Approximate values from a learned model for possibly hypothetical materials (not calculations)

Compound & Symmetry & System & Method & Remark & Result \\
\hline
crystalline W3HfN4 on amorphous Al2O3 with 4.5 O/nm² between them & - & - & ML-r2SCAN & a learned potential made the glass; this method failed a lab check & eWF 4.9 eV \\
As2 Fe1 Tc1 Ti2 & R3m, #160 & (0001)-oriented surface & ML-r2SCAN & - & workfunction 3.7 eV \\
Rh5 Si3 & R-3m, #166 & (10-11)-oriented surface & ML-r2SCAN & - & surface energy σ 1.9 J/m² \\
F12 Sn3 Sr1 & P2$_1$, #4 & - & ML-HSE06 & - & predicted E$_g$ 4.9 eV \\
crystalline Zr$_3$NbHf$_4$/SiO$_2$ stack & - & - & ML-r2SCAN & a learned potential made the glass; this method failed a lab check & eWF 3.7 eV \\
V$_2$AlC–AlN (000-1) interface & - & - & ML-r2SCAN with HSE06 band edges & this method failed a lab check & n-SBH 1.8 eV \\
As1 Co1 Ga1 Ni1 & Pmn2$_1$, #31 & Ga–Co antisite pair, charge: 0 & ML-r2SCAN & - & swap energy ΔE$_{swap}$ for two nearby atoms 1.9 eV \\
Al8 As7 Sb1 & F-43m, #216 & Fe at the Al position ($\mathrm{Fe_{Al}}$) & an ML model of the study of a defect (r2SCAN, against HSE06's band edges) & further charges may be stable & E$_f$(defect) at E$_F$ = (E$_V$ + E$_C$)/2 for the most favorable chemical potentials 1.5 eV \\
Zr5CSb3 & P63/mcm & - & ML-PBEsol + spin-orbit coupling & - & electron-phonon resistivity at 300 K 136 μΩ cm \\
Ba2ZnSeO6 & Fm-3m & Tl on Ba's site & ML-r2SCAN with HSE06 band edges & further charges may be stable & (+/0) charge transition level above the VBM 1.1 eV \\
HfW2 & I4/mmm & W and Hf on each other's sites, charge: 0 & ML-r2SCAN & - & swap energy ΔE$_{swap}$ for two nearby atoms 1.2 eV \\
Ga$_{0.875}$Al$_{0.125}$As/GaAs$_{0.0625}$P$_{0.75}$Sb$_{0.1875}$ interface (substrate: Si$_{0.625}$Ge$_{0.375}$(110)) & - & - & ML-HSE06 + spin-orbit coupling & this method failed a lab check & electron barrier from Al$_{0.125}$Ga$_{0.875}$As into GaAs$_{0.0625}$P$_{0.75}$Sb$_{0.1875}$ 0.1 eV \\
Ta with Bi in solid solution (500 K) & - & - & ML-r2SCAN & - & free energy of solute segregation to grain boundaries -0.8 eV \\
Ca7 N6 Sc3 Zr3 & P6$_3$/mmc, #194 & - & ML-r2SCAN & - & modulus of rigidity (G) 32 GPa \\
Tc$_3$Ca/ZrO$_2$ stack & - & - & ML-r2SCAN & a learned potential made the glass; this method failed a lab check & eWF 3.6 eV \\
Hf1 O8 P2 Pb1 & P-1, #2 & - & ML-HSE06 & - & predicted E$_g$ 6.0 eV \\
Li2Sc(HAsO3)2F & P-3m1 & - & ML-r2SCAN & without LO-TO splitting & ω$_{max}$(Γ) 3097 cm^-1 \\
As4 Hg1 Mg1 & F222, #22 & 300 K & ML-r2SCAN+rVV10 & - & lattice thermal conductivity κ$_{pure}$ of isotopically pure material 1.6 W m⁻¹ K⁻¹ \\
monolayer PbI$_2$/Tl (0001) & - & - & ML-r2SCAN+rVV10 & - & unrelaxed interfacial cleavage energy 0.3 J/m² \\
strontium nitride hydride (Sr$_2$NH) & R-3m, #166 & - & ML-r2SCANh & without LO-TO splitting & ω$_{max}$(Γ) 716 cm^-1 \\
Br in Pt at 850 K & - & - & ML-r2SCAN & - & free energy of solute segregation to grain boundaries -0.9 eV \\
orthorhombic RuP$_2$ (010)/tetragonal RbAgO (110) junction & - & - & ML-r2SCAN+rVV10 & this method failed a lab check & ideal work of separation 0.4 J/m² \\
Mg2Si2As3P & C2 & Ta on Si's site & an ML model of the study of a defect (r2SCAN, against HSE06's band edges) & further charges may be stable & E$_f$(defect) at E$_F$ = (E$_V$ + E$_C$)/2 for the most favorable chemical potentials 2.6 eV \\
H2 Na5 O8 P2 Sb1 & P2$_1$/c, #14 & - & ML-HSE06 & - & predicted E$_g$ 5.2 eV \\